Estimated by a model fitted to DFT

- β-Ga2O3, vacancy on the oxygen site beside yttrium substituting for gallium: estimated HSE06 binding energy (Fermi level at the host's own trapped hole's level) 0.21 eV
- m-ZrO2, selenium on the oxygen site next to a Cu_i interstitial: surrogate HSE06 complex binding energy for total charge +6 -1.04 eV
- rutile SnO2, nearest-neighbor pair of a vacancy on the Sn site and a C atom occupying an O site: estimated HSE06 binding energy (positive if they attract) (C_O(+4) + v_Sn(0) → C_O–v_Sn(+4)) 6.81 eV
- wurtzite GaN, copper on the gallium site beside calcium at a gallium site: ML-predicted HSE06 energy released by the reaction Ca_Ga(-1) + Cu_Ga(-1) → Ca_Ga–Cu_Ga(-2) -0.19 eV
- α-Al2O3, Se_O-Zr_Al pair: ML-predicted HSE06 binding energy (positive if they attract) (Fermi level at the valence band's top) -0.87 eV
- crystalline InGaZnO4, with Ga and Zn ordered in rows, Li_In-Mg_In pair: ML-HSE06 binding energy evaluated at the valence band's top 0.64 eV
- diamond-cubic Ge, interstitial cobalt paired with interstitial fluorine: ML-predicted HSE06 equilibrium binding energy at the conduction band's bottom 0.52 eV
- zinc-blende GaAs, W on Ga's site next to interstitial Ni: ML-predicted HSE06 binding energy (positive if they attract) (W_Ga(+1) + Ni_i(0) → W_Ga–Ni_i(+1)) 0.27 eV
- baddeleyite-type hafnium oxide, Hf-site Re next to an interstitial vanadium atom: ML-estimated HSE06 hybrid DFT binding energy (positive if they attract) (Re_Hf(+2) + vanadium_i(+2) → Re_Hf–vanadium_i(+4)) -0.47 eV
- sinoite (Si2N2O), Be on Si's site next to a vacancy of Si: ML-predicted HSE06 binding energy (positive if they attract) (Be_Si(0) + v_Si(+1) → Be_Si–v_Si(+1)) 1.87 eV
- 4H-SiC in P63mc, Zn_Si-N_i pair: surrogate HSE06 complex binding energy with E_F at mid-gap 1.21 eV
- 2H-MoS2 in P63/mmc, Na in place of one Mo atom paired with P replacing a S atom: ML-estimated HSE06 equilibrium binding energy at mid-gap 0.28 eV
- zircon (ZrSiO4), Ba on Si's site next to Se on O's site: ML-HSE06 binding energy (positive if they attract) (Ba_Si(0) + Se_O(+1) → Ba_Si–Se_O(+1)) 2.65 eV
- Cu₂O in Pn3̄m, #224, substitutional Cl on the O site complexed with a vanadium interstitial: surrogate HSE06 binding energy of the complex for neutral pair from neutral constituents (positive = bound) 1.27 eV
- C in Fd-3m, nearest-neighbor pair of Ti replacing a C atom and substitutional S on the C sublattice: estimated HSE06 fixed-charge binding energy (q = +2) 0.43 eV
- quartz-type GeO2, B on Ge's site next to Mg on Ge's site: ML-estimated HSE06 binding energy at E_F = the conduction band's bottom -1.24 eV
- diamond cubic Si in Fd-3m, copper interstitial next to interstitial fluorine: surrogate HSE06 complex binding energy, Cu_i(+1) + F_i(+1) → Cu_i–F_i(+2) -0.2 eV
- wurtzite BeO in P63mc, nearest-neighbour pair of one B atom in place of a host Be atom and the C-on-O substitution: estimated HSE06 binding energy of the complex formed via B_Be(+1) + C_O(-2) → B_Be–C_O(-1) 3.46 eV
- rock-salt MgO, first-neighbour pair formed by F substituting for O and the P_Mg substitutional defect: estimated HSE06 binding energy of the +4 complex -0.95 eV
- bixbyite In2O3 in Ia-3, C substituting for In paired with an extra, interstitial Na atom: estimated HSE06 energy released by the reaction C_In(+1) + Na_i(+1) → C_In–Na_i(+2) 0.46 eV
- ceria (CeO2) in Fm-3m, Be on Ce's site next to interstitial Co: ML-estimated HSE06 binding energy (positive if they attract) (Be_Ce(-2) + Co_i(0) → Be_Ce–Co_i(-2)) 1.66 eV
- hafnon (HfSiO4), C_Si-Nb_Hf complex: ML-predicted HSE06 complex binding energy, C_Si(0) + Nb_Hf(+1) → C_Si–Nb_Hf(+1) 0.42 eV
- α-quartz SiO2 in P3221, Nb_Si-F_i pair: ML-HSE06 binding energy at E_F = mid-gap 2.06 eV
- CuAu-type InGaAs2, Mo_In-N_i complex, an ordered alloy: ML-estimated HSE06 charge-neutral pair binding energy 0.95 eV
- B4 ZnO, C on Zn's site next to Sr on Zn's site: ML-estimated HSE06 energy gain upon C_Zn(0) + Sr_Zn(0) → C_Zn–Sr_Zn(0) 0.69 eV
- antiferrodistortive SrTiO3, one Y atom in place of a host Ti atom with the Cl_i defect as its nearest neighbour: ML-predicted HSE06 binding energy evaluated at mid-gap 0.17 eV
- zinc-blende ZnSe, aluminum atom occupying a zinc site next to substitutional gallium on the selenium sublattice: ML-predicted HSE06 binding energy (positive if they attract) (Al_Zn(+1) + Ga_Se(-1) → Al_Zn–Ga_Se(0)) 0.78 eV
- beta-Si3N4 in P63/m, H interstitial beside La on the Si site: ML-estimated HSE06 pair binding energy at total charge -2 -0.21 eV
- HfZrO4 in Pc, complex of substitutional Al on the Hf sublattice and a N_i interstitial, an ordered alloy: ML-HSE06 binding energy of the neutral pair 2.52 eV
- ZnTe in F-43m, V_Zn-O_i pair: ML-HSE06 binding energy (attraction positive) for v_Zn(0) + O_i(+1) → v_Zn–O_i(+1) 0.8 eV
- ZB InP, interstitial Ni beside interstitial Cr: surrogate HSE06 fixed-charge binding energy (q = +2) 0.27 eV
- zinc-blende SiGe, Ge_i interstitial beside B substituting for Ge, an ordered alloy: ML-predicted HSE06 pair binding energy (B_Ge(-1) + Ge_i(+2) → B_Ge–Ge_i(+1)) 1.29 eV